At the ML-r²SCAN+rVV10 level, a neutral Te vacancy in Bi2GeTe4 in R-3m (Te-rich) shows a net magnetic moment change Δμ of 0.00 μB.